Mg₄Pd₁₂B [Im3̄m], Pd interstitial migration, path: the easiest; ML-r2SCAN on a learned potential's paths; diffusion barrier 0.30 eV
Cu3Au(111) on TiSi2(010) (C49 structure); ML-r2SCAN+rVV10 (remark: this method failed a lab check); W_sep 2.83 J m-2
Ra₂CaC₆O₆N₆ [P1̄]; ML-DFT-r2SCAN; heat of formation -1.39 eV/atom
Na₂Ba₄O₅ [P1̄]; ML-DFT-r2SCAN; high-frequency dielectric constant ε∞ 3.70
MgIrIn [Fddd]; ML-DFT-r2SCAN; plasma frequency 3.47 eV
RbAg₃S₂ [C2/m], Sr dopant on an Ag site (Sr_Ag); ML-DFT-HSE06 (remark: further charges may be stable); E(+1/0) - E_VBM 1.11 eV
ZnPuF6 [P63cm]; ML-r2SCAN+U; effective hole mass 16.7 m₀
PtSn [P6/mmm], migration of the Pt vacancy, path: the easiest; ML-r2SCAN on a learned potential's paths; diffusion barrier 1.55 eV